A fitted model's guesses (not calculations):

[ML-r²SCAN] Nd4ZrZn5SiGe7 [No. 36]: real dielectric function ε1(633 nm) = 6.2
[ML-r2SCAN+U] NiGe2O5 [No. 1], T = 300 K: phonon frequency at which cumulative κ_lat reaches 90% of the total = 172 cm⁻¹
[ML-r2SCAN+rVV10] Al2Te5 [Cc]: zero-point energy (ZPE) = 26.8 meV atom⁻¹
[ML-r²SCAN] Fe-B-Ga glass (4 at.% B and 4 at.% Ga, balance Fe) (remark: a learned potential made the glass): average bond length d_avg = 2.573 Å
[ML-r2SCAN+rVV10] Sn3Se [Imma]: ε2^inter(0.5 eV) = 48
[ML-r2SCAN+rVV10] PtAuTe4 [C2/m]: shear wave velocity = 1.79 km s⁻¹
[ML-r²SCAN] LiBe2ScO4 [No. 7], neutral O vacancy (V_O): change in net magnetic moment per vacancy = 0.000 Bohr magnetons
[ML-r²SCAN] Ga2GeO5 [P21/c]: elastic stiffness constant C66 = 85.6 GPa
[ML-r2SCAN+rVV10] Rb6SrBr8 [No. 225]: energy separation between the two highest valence bands = 0.000 eV
[ML-r²SCAN] Sr8V6Te19 [No. 38]: volume = 31.9 A^3/atom
[ML-r²SCAN] AgBiIn4Se8 [No. 160]: F_vib including zero-point energy at 100 K = 13.8 meV atom⁻¹
[ML-r2SCAN+rVV10] Nb2Se3(10-1) (P21/m)/Sr3SiO(100) (Pnma) interface: dipole potential step across the interface = 2.66 eV